Neural-network predictions for materials that may not exist:

With ML-DFT-r2SCAN, we obtain for F$_{2}$H$_{2}$I$_{2}$SmY [P$\bar{1}$] a m$_{h}$ of 1.30 m_0. Calculations on F$_{5}$NiSr [C2/c] with ML-r2SCAN+U yield a m$_{h}$ of 2.56 m_0. Calculations on KAgNb$_{4}$Te$_{9}$·2H$_{2}$O [C2/c] with ML-r2SCAN+U yield a m$_{h}$ of 1.32 m_0. With ML-r2SCAN+U, we obtain for Li$_{2}$MnNiO$_{4}$ [P2/m] a m$_{h}$ of 2.05 m_0. With ML-DFT-r2SCAN, we obtain for WS3O12 [P2] a m$_{h}$ of 23.0 m_0. Calculations on YPaS4 [P2/m] with ML-r2SCAN+rVV10 yield a m$_{h}$ of 1.02 m_0. Calculations on La$_{3}$O$_{10}$Sr$_{2}$Ti$_{2}$ [Pm] with ML-r2SCAN+U yield a m$_{h}$ of 3.09 m_0. Calculations on Br$_{8}$HgK$_{3}$Na$_{3}$ [R$\bar{3}$m] with ML-r2SCAN+rVV10 yield a m$_{h}$ of 4.1 m_0.